Surrogate-model predictions for real and hypothetical materials (not first-principles results):

| Crystal | Space group | Case | Theory | Remark | Result |
|---|---|---|---|---|---|
| Mg3MnO2F2 | Cc | - | ML-r2SCAN+U | - | predicted E_gap 2.11 eV |
| Al3Rh5O12 | R3 | temperature: 300 | ML-r2SCAN meta-GGA | - | isotropic average of the lattice thermal conductivity tensor at 300 K without isotopic disorder (phonon Boltzmann equation, r2SCAN meta-GGA) 29.3 W m-1 K-1 |
| barium ruthenate | C2/m, no. 12 | point defect v(Ru)^{0}, Ru-rich | ML-r2SCAN meta-GGA | - | E_form 1.46 eV |
| SiBON glass (27.2 at.% Si, 8.6 at.% B, 57.7 at.% O and 6.4 at.% N) | - | - | ML-r2SCAN meta-GGA | a learned potential made the glass | dielectric constant κ (static) 3.94 |
| In6AgSbTe2S6 | P-1, no. 2 | - | ML-r2SCAN meta-GGA | - | hole effective mass 1.23 m0 |
| Mg8HfSi7F48 | Amm2, no. 38 | - | ML-PBE0 | - | heat of formation -3.54 eV/atom |
| film of Nb5Se4(110) [I4/m] on Ba2ZnSb2(110) [Ibam] | - | - | ML-r2SCAN+rVV10 with HSE06 band edges | this method failed a lab check | n-type Schottky barrier height 0.51 eV |
| K2SbBrO6 | Fm-3m, no. 225 | - | ML-HSE06 hybrid DFT | - | predicted E_gap 1.38 eV |
| Mg2Cu/diamond(110) | - | - | ML-r2SCAN with HSE06 band edges | this method failed a lab check | n-type Schottky barrier height 4.18 eV |
| CoAl(110) coating on GeO2(0001) (quartz structure) | - | - | ML-r2SCAN+rVV10 | this method failed a lab check | work of interfacial separation per unit area 0.43 J/m² |
| TmOs3Pd3S10 | P-42_1m, no. 113 | point defect v(Os)^{0}, Os-rich | ML-r2SCAN+rVV10 | - | E_form 1.80 eV |
| ML arsenene in contact with Mg(0001) | - | - | ML-r2SCAN+rVV10 with HSE06 band edges | this method failed a lab check | n-type Schottky barrier height 0.56 eV |